Li6As2O [C2/m, monoclinic] was studied in ML-r2SCAN meta-GGA, where its estimated energy band gap equals 0.1 eV. Within ML-r2SCAN with HSE06's shift, non-crystalline 72.4HfO2–12.1Y2O3–12.6MgO–2.9Al2O3 (mol%) (remark: a learned potential made the glass; this method failed a lab check) is found to have an estimated optical band gap E_g from the Tauc plot of 5.6 eV. A neutral O-site vacancy in Eu5Mn2O12 [C2/m, monoclinic] (O-rich) was studied in ML-r2SCAN meta-GGA, where its defect formation enthalpy ΔH_f equals 1.6 eV. Bi at infinite dilution in Ga (gallium) [I-43m, cubic] was studied in ML-r2SCAN meta-GGA, where its solution enthalpy referenced to the pure solute element equals 1.0 eV. amorphous Si75Y25 oxide was studied in ML-r2SCAN meta-GGA (remark: a learned potential made the glass), where its estimated gap with tail states equals 4.8 eV. The Cs_Nb + Nb_Cs antisite pair in Cs2BaNb2O7 [C2/m, monoclinic] (charge: 0) was studied in ML-r2SCAN meta-GGA, where its E_f (close antisite pair) equals 5.0 eV. Within ML-r2SCAN meta-GGA, ScSrFeAl3 [R3m, rhombohedral] is found to have an E_f of -0.3 eV/atom. Within ML-r2SCAN meta-GGA, Pr3SbO7 [P42/mmc, tetragonal] is found to have an incompressibility of 143 GPa. Within ML-r2SCAN meta-GGA, HfV2Ru3 (10-11) [P-3m1, trigonal] is found to have a surface energy σ of 2.6 J/m2. AsClO2 [Immm, orthorhombic] was studied in ML-r2SCAN meta-GGA (remark: without LO-TO splitting), where its top zone-centre optical mode equals 841 cm⁻¹. Within ML-r2SCAN+rVV10, RbMgAuS2 [Cmme, orthorhombic] is found to have a hole mass of 0.7 mₑ. Within ML-r2SCAN meta-GGA, TiNi4P2 [Amm2, orthorhombic] is found to have an electron-phonon resistivity at 300 K of 72 μΩ cm. Ti2Ga on diamond(111) was studied in ML-r2SCAN with HSE06 band edges (remark: this method failed a lab check), where its Schottky barrier to the conduction band equals 3.9 eV. Within ML-r2SCAN meta-GGA, La4AlZn11Pt6 (151) [Cmmm, orthorhombic] is found to have a work function φ of 3.6 eV. Pd2Rh3Si [R-3m] was studied in ML-r2SCAN meta-GGA, where its rigidity modulus equals 74 GPa. a RbF(100) [Fm-3m]/SnSe2(0001) [P-3m1] junction was studied in ML-r2SCAN+rVV10 (remark: this method failed a lab check), where its interface separation energy equals 0.2 J/m2. ScAg2Cd9 (210) [I41/amd, tetragonal] was studied in ML-r2SCAN meta-GGA, where its surface energy σ equals 0.8 J/m2. Vacancy-mediated O self-diffusion in Ca3SmRhO6 [R-3c, rhombohedral] (ion charge: -2, path: the easiest) was studied in ML-HSE06 on a learned potential's paths, where its migration energy barrier equals 0.7 eV. RbHo(SeO3)I2 (001) [P-1, triclinic] (from the bulk band edges) was studied in ML-r2SCAN meta-GGA (remark: 4f levels left out), where its ionization potential equals 6.4 eV. Interstitial Ba diffusion in Ba(OH)Br·2H2O [P4/nmm, tetragonal] (ion charge: 1, path: the easiest) was studied in ML-HSE06 on a learned potential's paths, where its migration energy barrier equals 1.1 eV. A W atom occupying a Sb lattice site in Ca2Sb2O7 (calcium pyroantimonate) [Imma, orthorhombic] was studied in ML-HSE06 hybrid DFT (remark: further charges may be stable), where its (+1/0) charge transition level above the VBM equals 3.2 eV. TiN(001) on HfO2(210) (polar orthorhombic hafnia structure) was studied in ML-r2SCAN+rVV10 with HSE06 band edges, where its Schottky barrier to the conduction band equals 1.8 eV. Within ML-r2SCAN+rVV10, monolayer ZrNCl on CoSi2(110) is found to have a work per unit area to rigidly separate the interface of 0.3 J/m2. non-crystalline Si0.88Al0.12O1.637N0.202 was studied in ML-r2SCAN+rVV10 (remark: a learned potential made the glass), where its Young's modulus of elasticity equals 88 GPa. Within ML-r2SCAN with HSE06's shift, non-crystalline Sn21Sb35Se34Te10 (remark: a learned potential made the glass; this method failed a lab check) is found to have an estimated optical band gap E_g from the Tauc plot of 0.5 eV. Hf4V7Cr3Zn2 [P4/mmm, tetragonal] was studied in ML-r2SCAN meta-GGA, where its E_f equals 0.0 eV/atom. Within ML-r2SCAN meta-GGA, Zr9Ti6NbCo3Pd5 [Immm] is found to have an estimated energy band gap of 0.0 eV. Ba7Ca16CdBr48 [Ibam, orthorhombic] was studied in ML-r2SCAN meta-GGA, where its incompressibility equals 25 GPa. Within ML-r2SCAN with HSE06 band edges, a NiBi2/Ge(110) stack (remark: this method failed a lab check) is found to have a Schottky barrier to the conduction band of 0.6 eV. Within ML-r2SCAN+rVV10, Ag(001) on Al-ended Nb2AlC(0001) (211 MAX structure) (remark: this method failed a lab check) is found to have a work of interfacial separation per unit area of 2.7 J/m2. Within ML-r2SCAN meta-GGA, Rh2B (211) [I4/mcm, tetragonal] is found to have a ΔE_H* (r2SCAN) of -0.6 eV. RhPdCu2YTi3 (001) [P4mm, tetragonal] was studied in ML-RPBE, where its RPBE-calculated carbon adsorption energy ΔE_C* equals 1.8 eV.